Formula  Method  Remark  Predicted gap with tail states [eV]
amorphous 54.5SiO2–40.8MgO–4.7Y2O3 (mol%)  ML-HSE  a learned potential made the glass  5.53